Estimates for ideal, clean interfaces

MoO2 (100) [P42/mnm] on PbTiO3 (100) [P4mm] by surrogate r2SCAN+rVV10 (remark: this method failed a lab check: work of separation) => W_sep 0.86 J/m^2
LaGa2 (0001) [P6/mmm] on TiSe2 (0001) [P-3m1] by surrogate r2SCAN+rVV10 => W_sep 2.26 J/m^2
P42/mnm GeO2(101) on Fm-3m PbSe(111) by surrogate r2SCAN+rVV10 => W_sep 0.45 J/m^2
LuRh2 (110) [Fd-3m] on PdHg (110) [P4/mmm] by surrogate r2SCAN+rVV10 => W_sep 2.71 J/m^2
ZrGe (001) [Pnma] on PbBr2 (001) [Pnma] by surrogate r2SCAN+rVV10 (remark: this method failed a lab check: work of separation) => W_sep 0.73 J/m^2
SmRh (110) [Pm-3m] on LaS (100) [Fm-3m] by surrogate r2SCAN+rVV10 => W_sep 1.51 J/m^2
W5Si3 (110) [I4/mcm] on Cu3Sn (100) [Pmmn] by surrogate r2SCAN+rVV10 => W_sep 3.33 J/m^2
LaH2 (110) [Fm-3m] on FeAs2 (010) [Pnnm] by surrogate r2SCAN+rVV10 (remark: this method failed a lab check: work of separation) => W_sep 1.37 J/m^2
Fe3Al2Si4 (010) [Cmcm] on CaSO4 (001) [Cmcm] by surrogate r2SCAN+rVV10 (remark: this method failed a lab check: work of separation) => W_sep 0.57 J/m^2
P63/mmc InGaO3(10-12) on I-42d AgAlTe2(101) by surrogate r2SCAN+rVV10 => W_sep 1.17 J/m^2
Ag (111) [Fm-3m] on IrSi (101) [Pnma] by surrogate r2SCAN+rVV10 => W_sep 2.32 J/m^2
AlB2 (10-12) [P6/mmm] on FeSi (100) [P213] by surrogate r2SCAN+rVV10 (remark: this method failed a lab check: work of separation) => W_sep 3.62 J/m^2